Values estimated by a neural network for real and hypothetical materials (not first-principles results):

ML-r2SCAN+rVV10 with HSE06 band edges run on I4/mmm Gd2BiO2(001) on Pnma LaGaO3(100) (remark: this method failed a lab check; 4f levels left out) finished: Schottky barrier height for electrons = 1.37 eV
ML-DFT (r2SCAN) run on SmCaSi2 [Pmmn] finished: ΔH_f = -0.72 eV atom⁻¹
ML-hybrid DFT (HSE06) run on IrInCa2O6 [C2/m] finished: predicted band gap = 1.38 eV
ML-r2SCAN+rVV10 run on BiRb [P4/mmm], (211) facet finished: surface energy = 0.32 J/m2
ML-r2SCAN+rVV10 with HSE06 band edges run on 1L-ZrS3 contacted by zirconium silicon selenide (remark: this method failed a lab check) finished: Schottky barrier height for electrons = 0.29 eV
ML-r2SCAN on a learned potential's paths run on PrCo4B [P6/mmm], Co migration by the vacancy mechanism, path: the easiest finished: activation energy for migration = 1.39 eV
ML-hybrid DFT (HSE06) run on ordered Mg0.5Zn0.5Te [P-4m2], (112) facet, from the bulk band edges finished: ionization potential (IP) = 5.98 eV
ML-r2SCAN+rVV10 run on Pm-3m TmIn3(111) on I4/mcm TlInSe2(100), fit 2 (remark: this method failed a lab check) finished: work of separation per unit area = 0.71 J/m2
ML-r2SCAN+rVV10 run on amorphous Si96Hf4 oxynitride with 50% N (remark: a learned potential made the glass) finished: Young modulus = 163 GPa
ML-hybrid DFT (HSE06) run on silicon yttrium oxynitride glass (Y/(Si+Y) = 0.42, N/(N+O) = 0.33) (remark: a learned potential made the glass) finished: predicted band gap (tail states included) = 4.45 eV
ML-r2SCAN+rVV10 run on Fm-3m SrTe(100) on Pbcn AlTaO4(010) (remark: this method failed a lab check) finished: work of separation per unit area = 0.72 J/m2
ML-DFT (r2SCAN) run on Ca2NdTaO6 [Fm-3m] finished: r2SCAN high-frequency relative permittivity = 4.08
an ML model of a dielectric-dependent hybrid with spin–orbit coupling run on interface of strontium hafnate with BaSnxGe1−xO3 (x = 0.5) on a (001) LaAlO3 substrate (remark: this method failed a lab check) finished: barrier height for electrons going from the first layer to the second layer = -3.64 eV
ML-DFT (r2SCAN) run on Pt2LuB [P6222] finished: B_0 = 184 GPa
ML-r2SCAN+rVV10 run on C5H9DyN2O8 [C2221], neutral C vacancy (V_C), carbon-rich environment finished: defect formation enthalpy ΔH_f = 2.16 eV
ML-DFT (r2SCAN) run on Ga2K5H2F13 [P-4m2] (remark: without LO-TO splitting) finished: highest optical phonon frequency at Γ = 2087 cm⁻¹
ML-r2SCAN+rVV10 with HSE06 band edges run on tetragonal cadmium diarsenide (110) covered by L21 Co2FeAl (111) (remark: this method failed a lab check) finished: Schottky barrier height for electrons = 0.08 eV
ML-DFT (r2SCAN) run on Mn in Cu at 850 K finished: ΔG_seg (bulk → GB) = -0.23 eV
ML-r2SCAN+rVV10 run on Si7H9F4Hg2NO [P-1], (100) facet finished: surface energy = 0.14 J/m2
ML-DFT (r2SCAN) run on MgPtSi [Pnma] finished: B_0 = 133 GPa
ML-r2SCAN with HSE06 band edges run on iridium diphosphide (IrP2) [P21/c], P-site O (O_P) (remark: further charges may be stable) finished: E(+1/0) - E_VBM = 0.75 eV
ML-r2SCAN+rVV10 with HSE06 band edges run on monoclinic zinc tungstate (010)/rhombohedral zinc hexafluorostannate (01-12) stack finished: barrier height for holes going from the film to the substrate = 2.52 eV
ML-DFT (r2SCAN) run on Re3Co2Ta [Cmmm], (311) facet finished: vacuum work function = 4.75 eV
ML-r2SCAN+rVV10 run on TeSrNiIr [R3m] finished: shear modulus G = 33.0 GPa